Estimates, from a fitted model

# ML-estimated formation enthalpy [eV/at.]; ML-estimated volume per atom [Å³]; ML-estimated thermal conductivity [W/(m K)]
As3Ta2 [P-3m1], -0.53 18.12 6.5
Cl4PtTl2, -0.93 30.2 0.65
SbIr, -0.33 18.86 28
NaAg, 0.01 22.9 100
Se3Hg2 [P42/mnm], -0.18 26.7 0.70
K2Rb3Fe2Au3F20, -2.19 16.51 1.1
manganese telluride (Mn5Te), -0.13 15.56 4.6
cerium thallium mercury telluride (Ce2Tl4Hg6Te11), -0.53 32.5 0.38
ZnSn2Bi, -0.06 27.3 21
CeMn2O6, -2.56 11.31 5.4
zinc iron sulfide (Zn0.7Fe0.3S), -0.87 19.70 3.9
NaIH2O, -1.20 18.87 1.2
Cr3BS6, -0.82 16.84 2.5
KSnNO, -0.99 16.43 5.7
Ag3ITe4, -0.12 30.9 0.30
TbIO, -3.00 24.0 2.9
cadmium iridium oxide (CdIrO3), -1.07 11.59 4.7
calcium hydride (CaH6), -0.18 9.51 4.7
intermetallic CrBi3 [Pnma, orthorhombic], 0.01 26.9 6.3
zinc nitride (ZnN), 0.10 11.24 8
SrNaPO4, -3.00 12.79 2.0
intermetallic LiHo, 0.02 26.3 28
rubidium aluminum fluoride (Rb2Al3F11), -3.74 13.27 3.3
TaCoGa3O8, -2.31 10.91 3.1